# Output of a DFT surrogate (not first-principles results)

InAlP3 (P43212) / ML-r2SCAN meta-GGA / vibrational free energy (200 K): 30 meV/atom